Output of a DFT surrogate for known or invented materials (not calculations)

| compound | symmetry | functional | bulk elastic modulus [GPa] |
|---|---|---|---|
| SmNi2Ga2C | I4/mmm | ML-r2SCAN meta-GGA | 143 |
| BiIr2Te2 | P4_2/mnm | ML-r²SCAN+rVV10 | 129 |